BaMn(PO4)2 [C2/m] / ML-r2SCAN+U shifted to the HSE06 gap / direct absorption at 589 nm: 0 per μm
Ca$_{5}$Tm$_{8}$Cd$_{4}$O$_{21}$ [I4/m] / ML-r2SCAN shifted to the HSE06 gap / direct absorption at 589 nm: 0 per μm
Sb$_{2}$As$_{2}$H$_{8}$SeO$_{6}$ [Cc] / ML-r2SCAN+rVV10 shifted to the HSE06 gap / direct absorption at 589 nm: 0 per μm
LiAg$_{2}$F$_{3}$ [Pmmn] / ML-r2SCAN shifted to the HSE06 gap / direct absorption at 589 nm: 0 per μm
BiPSe3 [P21/m] / ML-r2SCAN+rVV10 shifted to the HSE06 gap / direct absorption at 589 nm: 27 per μm
GaNbWO$_{6}$ [Cc] / ML-r2SCAN+U shifted to the HSE06 gap / direct absorption at 589 nm: 3 per μm
Mg$_{6}$V$_{2}$O$_{9}$ [P$\bar{3}$1m] / ML-r2SCAN shifted to the HSE06 gap / direct absorption at 589 nm: 0 per μm
ScSb3F18 [P-3] / ML-r2SCAN+rVV10 shifted to the HSE06 gap / direct absorption at 589 nm: 0 per μm
Sc$_{3}$UFeSn$_{3}$O$_{14}$ [R$\bar{3}$m] / ML-r2SCAN shifted to the HSE06 gap / direct absorption at 589 nm: 0 per μm
SrMnWO6 [P312] / ML-r2SCAN+U shifted to the HSE06 gap / direct absorption at 589 nm: 0 per μm
K$_{3}$TlTh$_{2}$Se$_{6}$ [Cmce] / ML-r2SCAN+rVV10 shifted to the HSE06 gap / direct absorption at 589 nm: 0 per μm
Ni15InAlSi7O32 [Cm] / ML-r2SCAN+U shifted to the HSE06 gap / direct absorption at 589 nm: 0 per μm
CaSn$_{3}$S$_{4}$ [Pm] / ML-r2SCAN+rVV10 shifted to the HSE06 gap / direct absorption at 589 nm: 19 per μm
Cu2MnHfS4 [Pm] / ML-r2SCAN+rVV10 shifted to the HSE06 gap / direct absorption at 589 nm: 2 per μm
KHfTlW$_{2}$O$_{10}$ [R$\bar{3}$m] / ML-r2SCAN shifted to the HSE06 gap / direct absorption at 589 nm: 0 per μm
C3H10CaCl2N2O4 [P-1] / ML-r2SCAN+rVV10 shifted to the HSE06 gap / direct absorption at 589 nm: 0 per μm